Neural-network predictions for materials that may not exist (not simulated directly):

- triclinic CsTl2MoTi8 (No. 1): ML-r2SCAN+U+rVV10 estimated band gap Eg 0.0 eV
- cubic Sr16CaMg2Sc3 (No. 212): ML-PBEsol estimated band gap Eg 0.0 eV